1. ordered NiTe0.5S0.5 (P21/c, no. 14): ML-r2SCAN interband ε2 (0.75 eV) 45
2. ScMn2SiB (I4mm, no. 107): ML-r2SCAN interband ε2 (0.75 eV) 34
3. Th2Mn3SnAs6Rh7 (P-6, no. 174): ML-r2SCAN interband ε2 (0.75 eV) 33
4. Y2Mn3Al9 (Cmcm, no. 63): ML-r2SCAN interband ε2 (0.75 eV) 37
5. TbY2Au2As4 (C2/m, no. 12): ML-r2SCAN interband ε2 (0.75 eV) 12
6. LaTbH6 (Fm-3m, no. 225): ML-r2SCAN interband ε2 (0.75 eV) 4.3
7. Ca2Ti4V7C6N4 (C2/m): ML-r2SCAN interband ε2 (0.75 eV) 39
8. HfRu6Zn5 (Cmmm, no. 65): ML-r2SCAN interband ε2 (0.75 eV) 58
9. CaRh2Ti5 (Immm, no. 71): ML-r2SCAN interband ε2 (0.75 eV) 44
10. Cu2TeSe2 (C2): ML-r²SCAN+rVV10 interband ε2 (0.75 eV) 27
11. HgTa6Te8 (R-3, no. 148): ML-r2SCAN interband ε2 (0.75 eV) 14
12. Mg2ZrIn (P4/mmm, no. 123): ML-r2SCAN interband ε2 (0.75 eV) 23
13. Al8Fe9IrW (C2/m, no. 12): ML-r2SCAN interband ε2 (0.75 eV) 44
14. Zr40C12N8Cl15O5 (R-3m, no. 166): ML-r2SCAN interband ε2 (0.75 eV) 33
15. Hf4MoTl3 (I4/mmm): ML-r2SCAN interband ε2 (0.75 eV) 35
16. Ca8HfCuBi4Ir2 (P4/nmm): ML-r2SCAN interband ε2 (0.75 eV) 11
17. Ta6Al2Tc3Ni2 (P4mm): ML-r2SCAN interband ε2 (0.75 eV) 38
18. ZrSn2 (Cmcm, no. 63): ML-r2SCAN interband ε2 (0.75 eV) 37
19. Zr3Sn4HgTe3Se10 (P-1, no. 2): ML-r²SCAN+rVV10 interband ε2 (0.75 eV) 5
20. YPd2Pt3 (P6/mmm): ML-r2SCAN interband ε2 (0.75 eV) 49
21. Sc2Mg2Ti (I4/mmm): ML-r2SCAN interband ε2 (0.75 eV) 50
22. La5As4Se (Immm, no. 71): ML-r2SCAN interband ε2 (0.75 eV) 0.28
23. Zn3CuRu2C2 (C2/m, no. 12): ML-r2SCAN interband ε2 (0.75 eV) 30
24. MgAg4ZnCd2 (P4/mmm): ML-r2SCAN interband ε2 (0.75 eV) 9